Compound  Symmetry  Case  Functional  Remark  Result
amorphous Ca76Nb24 oxide  -  -  ML-r2SCAN+rVV10  a learned potential made the glass  E-modulus 74 GPa
MgCdGe$_{2}$Sb$_{4}$  I$\bar{4}$  native Cd interstitial  an ML model of the study of a defect (r2SCAN+rVV10, against HSE06's band edges)  further charges may be stable  defect formation energy for a midgap Fermi level, minimized over the allowed atomic chemical potentials 1.66 eV
CaHf$_{4}$Cu$_{5}$Si$_{2}$S$_{9}$  R$\bar{3}$m  (Ca_Hf + Hf_Ca) defect complex, charge: 0  ML-r²SCAN  -  close anti-site pair energy 0.92 eV
monolayer HfS2 on Cu(100)  -  -  ML-r2SCAN+rVV10 with HSE06 band edges  this method failed a lab check  Schottky barrier to the conduction band 0.29 eV
InGa26N27  Fm-3m  -  ML-r²SCAN  -  direction-averaged phonon thermal conductivity of the isotopically pure crystal at 300 K from the Boltzmann transport equation with r2SCAN 7.3 W/m·K
(100)-oriented CaMoF$_{6}$ surface  P2$_{1}$/m  -  ML-r2SCAN+U  -  ionization energy 6.93 eV
FeCuZn$_{4}$  Cmmm  -  ML-r²SCAN  -  ω$_{p}$ 5.34 eV
(010)-oriented Si$_{9}$S$_{2}$ surface  Pbam  -  an ML model of the study of adsorption in HSE06+D4 (starting from r2SCAN's structures)  -  adsorption energy ΔE_H calculated with HSE06+D4 0.21 eV
Ir(Mn) alloy at 750 K  -  -  ML-r²SCAN  -  segregation free energy at grain boundaries (ΔF$_{seg}$) -0.15 eV
Ba$_{3}$In$_{2}$Sn$_{7}$  R$\bar{3}$m  -  ML-r²SCAN  -  ω$_{p}$ 3.91 eV
interface of β-AlIn$_{0.5}$Ga$_{0.5}$O$_{3}$ with β-(Al$_{0.375}$Ga$_{0.625}$)$_{2}$O$_{3}$ (substrate: β-Ga$_{2}$O$_{3}$(010))  -  -  an ML model of a dielectric-dependent hybrid + spin-orbit coupling  this method failed a lab check  conduction band offset of β-Al$_{0.75}$Ga$_{1.25}$O$_{3}$ with respect to β-AlIn$_{0.5}$Ga$_{0.5}$O$_{3}$ 0.74 eV
(110)-oriented Li$_{3}$Ni$_{2}$RuO$_{6}$ surface  C2  from the bulk band edges  ML-r2SCAN+U  -  ionization energy 4.79 eV